Task: estimate the ML-r2SCAN with HSE06 band edges result for Ge_Se in rhombohedral Sn2Ge3Se6O4 [No. 146] (remark: further charges may be stable).
Answer: (1+/0) charge transition level above the VBM 1.10 eV